Estimates, from a fitted model

Columns: ML-estimated lattice constant a [Å]; ML-estimated formation enthalpy [eV atom⁻¹]; ML-estimated average atomic volume [Å³ per atom]; ML-estimated thermal conductivity [W/mK]
KNi2 (P63/mmc): 5.813 0.14 18.32 21.8
BIr6La2 (Fm-3m): 8.36 -0.63 16.45 9.0
Ga2CoSb2 (P4/nmm): 5.331 -0.23 20.3 18.0
YGa2BrO4 (P4/mmm): 5.440 -2.63 14.68 3.81
Ce3SnN0.819Br0.091O0.08 (Pm-3m): 5.730 -1.18 25.3 2.95
Cs2Mo6S6 (P63/m): 9.41 -0.91 23.4 2.12
LaMo2P2 (I4/mmm): 3.875 -0.89 18.46 12.3
MgB3O (Pm-3m): 3.533 -1.24 8.25 23.9
ZrPd2B (Fm-3m): 6.85 -0.70 14.06 12.3
YbAs4Co6 (P-6m2): 7.93 -0.47 13.53 2.46
Ba2Si7O16 (P-4b2): 7.63 -3.23 12.58 2.53
AgSe (I4/mcm): 5.301 -0.10 22.7 1.26
K2CeBr6 (P-3m1): 7.86 -2.02 35.3 0.77
Na2BaNi(NO4)2 (P-3m1): 5.263 -1.35 12.37 1.82
Co3B7ClO13 (F-43c): 9.41 -2.32 9.05 8.1
Fe0.27Ni0.73 (Fm-3m): 3.873 -0.10 11.20 140